Q: What does ML-r²SCAN+rVV10 give for a (01-12)-oriented surface of AgGaS2 (silver gallium disulfide) (space group R-3m, #166)?
A: The valence band maximum below the vacuum level is 5.99 eV.

Task: estimate the ML-HSE06 with spin–orbit coupling result for the In0.5Ga0.5As0.5P0.5/In0.5Al0.5As0.4375P0.5625 interface, strained to GaAs (001) (remark: this method failed a lab check).
Answer: conduction-band offset (second layer minus the first layer) 0.33 eV